{"formula": "C17H14N4OSi", "sg": "P-1, No. 2", "xc": "ML-r2SCAN+rVV10 shifted to the HSE06 gap", "direct absorption onset at α = 1 μm⁻¹ [eV]": 3.08}